Estimated by a model fitted to DFT

| Crystal | Functional | Remark | Ideal work of separation [J/m²] |
|---|---|---|---|
| β-Ta$_2$N(11-2-1)/orthorhombic PbO(100) | surrogate r2SCAN+rVV10 | this method failed a lab check: work of separation | 0.83 |
| tetragonal Ta$_4$N$_5$(100)/tetragonal CrO$_2$(100) | surrogate r2SCAN+rVV10 | - | 2.73 |
| Fd-3m HfMo2(100) on P-31m PbSb2O6(10-12) | surrogate r2SCAN+rVV10 | this method failed a lab check: work of separation | 4.21 |
| Co(0001) deposited on ZrC(110) | surrogate r2SCAN+rVV10 | this method has passed no lab check, and failed one on pairs that react | 4.27 |
| I4/mcm Nb5Ge3(110) on P-6m2 ZrTe(10-10) | surrogate r2SCAN+rVV10 | - | 1.42 |
| Fm-3m Co2MnGa(111) on Pnma NiGe(101) | surrogate r2SCAN+rVV10 | - | 3.99 |
| AlB2-type YSi$_2$(10-11)/tetragonal TaAs(101) | surrogate r2SCAN+rVV10 | - | 2.05 |
| hexagonal Nd(0001)/cubic TaN(100) | surrogate r2SCAN+rVV10 | - | 2.24 |
| Pbcn Mo2C(010) on Cmmm Ta5B6(010) | surrogate r2SCAN+rVV10 | - | 5.51 |
| B2 TiRe(100)/trigonal IrGe$_4$(10-11) | surrogate r2SCAN+rVV10 | - | 4.26 |
| tetragonal MoO$_2$(001)/cubic BAs(100) | surrogate r2SCAN+rVV10 | this method failed a lab check: work of separation | 2.95 |
| Pnnm NiSb2(101) on F-43m CdSe(110) | surrogate r2SCAN+rVV10 | this method failed a lab check: work of separation | 0.67 |